Estimates from a network trained on simulations for real and hypothetical materials (not simulated directly).

| Formula | Symmetry | Method | Plasma energy [eV] |
|---|---|---|---|
| HfTi3Mn3Al8Co | I4/mmm | ML-DFT-r2SCAN | 2.6 |
| Hf3V4Ta2 | P-1 | ML-DFT-r2SCAN | 2.0 |
| YFe4Ge | F-43m | ML-DFT-r2SCAN | 2.7 |
| ErIrSn | Pnma | ML-DFT-r2SCAN | 3.4 |